Estimates, from a fitted model

For each compound: ML-estimated Young's modulus [GPa]; ML-estimated bulk modulus [GPa]; ML-estimated Debye temperature [kelvins]
IrPtSi: 250, 269, 299
monoclinic H11C9Se2Cl [No. 14]: 11, 9.5, 220
Ca3B3As5: 80, 54, 316
ordered K2I0.5Cl2.5: 17, 13.8, 172
Lu5PS4: 140, 107, 272
O3OsCd: 180, 201, 398
Rb2As4CuO12: 62, 41.5, 317
Si0.084Ge0.891Sn0.0213Pb0.0037: 110, 75, 353
SmMn10V2: 160, 106, 379
Lu0.75Nd0.25Ba2Cu4O8: 120, 109, 334
hexagonal O2Sc [No. 191]: 230, 197, 671
Sb0.7Ta0.3C0.98: 160, 91, 335
La5Al4: 70, 52, 232
Hf0.288Sc0.072Ta0.43V0.21Ru: 240, 244, 316
cubic Nb0.19Ta0.81C [No. 225]: 506, 336, 619
SnBW: 270, 187, 368
Ti0.95Nb0.05C: 460, 245, 910
Lu2Ni17: 200, 168, 377
Al0.8Co6.32Cr0.352W0.528: 250, 202, 458
Ti0.87Pt0.13C: 410, 253, 781
Hf0.11Ti0.89: 120, 104, 341
Si6Mo3Rh2Pb2: 200, 158, 355
CFe2O4: 110, 120, 454
Ti2Si3: 260, 145, 674